Machine-learning estimates, not calculations

Calculations on I4/mmm TiGa3(112) covered by Cmcm ZrGe2(010) with ML-predicted r2SCAN+rVV10 yield a work per unit area to separate the interface into two free surfaces of 3.03 J m-2.